Estimated by a model fitted to DFT

| Formula | Theory | Remark | Work of separation W_sep [J m-2] |
|---|---|---|---|
| cubic V3Sn(110)/bcc V(110) interface | estimated r²SCAN+rVV10 | - | 5.16 |
| fcc Ag(100)/trigonal BaSb2O6(10-12) interface | estimated r²SCAN+rVV10 | this method failed a lab check: work of separation | 1.02 |
| P-3m1 CaMg2Sb2(0001) on P4/nmm LaOF(100) | estimated r²SCAN+rVV10 | - | 1.21 |
| Pnnm NiSb2(010) on Im-3m K(100) | estimated r²SCAN+rVV10 | - | 1.21 |
| cubic NbC(100)/rhombohedral CaPdF6(11-20) interface | estimated r²SCAN+rVV10 | this method failed a lab check: work of separation | 2.3 |
| rhombohedral YI3(0001)/GaSe(0001) (P6_3/mmc) interface | estimated r²SCAN+rVV10 | - | 0.19 |
| hexagonal CuS(0001)/cubic C(111) interface | estimated r²SCAN+rVV10 | this method failed a lab check: work of separation | 2.66 |
| Fd-3m YPt2(111) on P63/mmc GaS(0001) | estimated r²SCAN+rVV10 | this method failed a lab check: work of separation | 1.05 |
| La(111) on FeB-structured HfSi(111) | estimated r²SCAN+rVV10 | this method has passed no lab check, and failed one on pairs that react | 2.52 |
| TiSi2(001) (Fddd)/bcc Li(110) interface | estimated r²SCAN+rVV10 | - | 1.71 |
| rock-salt LiF(100)/scheelite-type SrZnF4(001) interface | estimated r²SCAN+rVV10 | - | 0.56 |
| ZrSi2-type HfGe2(010)/hexagonal Ta5N6(0001) interface | estimated r²SCAN+rVV10 | - | 2.92 |
| hexagonal AuSn(0001)/orthorhombic NiSi(111) interface | estimated r²SCAN+rVV10 | - | 2.47 |
| Ag(111) on HfC(110) (rock salt structure) | estimated r²SCAN+rVV10 | this method has passed no lab check, and failed one on pairs that react | 2.66 |
| orthorhombic Ta5B6(010)/tetragonal NbPd3(112) interface | estimated r²SCAN+rVV10 | - | 4.79 |
| Zr(0001) on orthorhombic perovskite-structured CaZrO3(001) | estimated r²SCAN+rVV10 | this method failed a lab check: a work of adhesion's change between two substrates | 2.19 |
| 1T-PtTe2(0001)/tetragonal AgAuF4(112) interface | estimated r²SCAN+rVV10 | this method failed a lab check: work of separation | 0.49 |
| Fm-3m GeTe(111) on I4122 CdAs2(100) | estimated r²SCAN+rVV10 | - | 0.57 |
| orthorhombic NiSi(001)/orthorhombic CaTi2O4(021) interface | estimated r²SCAN+rVV10 | - | 2.93 |
| Mn5Si3-type Y5Si3(0001)/C15 MgCu2(111) interface | estimated r²SCAN+rVV10 | - | 2.98 |
| Ca(111) on B-terminated rhenium diboride-structured ReB2(0001) | estimated r²SCAN+rVV10 | this method has passed no lab check, and failed one on pairs that react | 2.74 |
| P63/mmc V2AlC(0001) on Fd-3m MgSc2S4(110) | estimated r²SCAN+rVV10 | this method failed a lab check: work of separation | 2.01 |
| bcc Ta(110)/D0a TaNi3(010) interface | estimated r²SCAN+rVV10 | - | 5.23 |
| trigonal MgO2H2(0001)/TiO2(101) (P4_2/mnm) interface | estimated r²SCAN+rVV10 | - | 0.44 |